Estimates, from a fitted model

# ML-estimated formation enthalpy [eV/atom]
Zr2N2O | -2.43
Ba2IF3 | -3.70
CeGaCu4 | -0.28
La3C | -0.25
Li2MoH6S2O12 | -1.52
BaTb4V2O12 | -3.38
SmHO2 | -2.85
Si4WO10 | -2.83
DyIS | -2.05
KMgCrO3 | -2.46
LaFe (Pm-3m) | 0.04
Ti2RuCu | -0.38
Al4O | -0.82
NaH2ClO | -1.46
Pd12Ru2W9 | -0.06
In10Ni15Pd2 | -0.25
KInCl4 | -1.67
SrZnS2O6 | -2.00
BaFeI5 | -1.07
LiSb | -0.44
Ti0.98Zr0.02H1.5 | -0.46
Ge4Ir3 | -0.32
Zr3N | -1.07
SrPdO2 | -1.93